Predictions of a model fitted to DFT for possibly hypothetical materials (not calculations):

formula & space group & functional & predicted onset above band gap [eV] \\
\hline
Hf7Mg32TiN32 & P3121 & ML-r2SCAN shifted to the HSE06 gap & 0.346 \\
SiHgAsPO8 & P3 & ML-r2SCAN shifted to the HSE06 gap & 0.749 \\
CsKNa2S2 & P4mm & ML-r2SCAN+rVV10 shifted to the HSE06 gap & 0.122 \\
RbPtPaTe3 & Cmcm, no. 63 & ML-r2SCAN+rVV10 shifted to the HSE06 gap & 0.212 \\
Nb2SiS10 & P21212 & ML-r2SCAN+rVV10 shifted to the HSE06 gap & 0.123 \\
LiBe2GaTe4 & I-42m & ML-r2SCAN shifted to the HSE06 gap & 0.865 \\
CsAg7S4 & P4/n & ML-r2SCAN+rVV10 shifted to the HSE06 gap & 0.130 \\
TlMgClO6 & P312 & ML-r2SCAN shifted to the HSE06 gap & 0.561 \\